ML-r2SCAN predicts that TaB2 on GaP(001) has an interface energy of 1.09 J/m^2.
ML-r2SCAN predicts that a-Ga30.9Na7.3Al4.7O57.1 (remark: a learned potential made the glass) has a static dielectric constant ε_0 of 10.1.
ML-r2SCAN with HSE06 band edges predicts that interstitial H in orthorhombic Mg2 N3 Sb1 (Cmc21) (remark: further charges may be stable) has a trap level E_t − E_v (+/0) of 2.66 eV.
ML-r2SCAN with HSE06's shift predicts that amorphous bismuth-tin-sulfur (81 at.% Bi, 9 at.% Sn and 10 at.% S) (remark: a learned potential made the glass; this method failed a lab check) has a predicted optical gap E_opt from Tauc extrapolation of 0.63 eV.
ML-r2SCAN+rVV10 with HSE06 band edges predicts that a TiN(110) contact to 1L PdSe2 (remark: this method failed a lab check) has a barrier height Φ_Bn of 0.98 eV.
ML-r2SCAN gives amorphous Ti45Y27Si15Sc13 oxide (remark: a learned potential made the glass) an energy of formation of -3.26 eV per atom.
ML-r2SCAN gives nickel-yttrium-titanium metallic glass (86 at.% Ni, 12 at.% Y and 2 at.% Ti) (remark: a learned potential made the glass; the modulus is about 15% above a fully relaxed glass's) a Young's modulus of 108 GPa.
ML-r2SCAN gives the interface between VNi2 and β-Ga2O3(001) an interface energy of 1.33 J/m^2.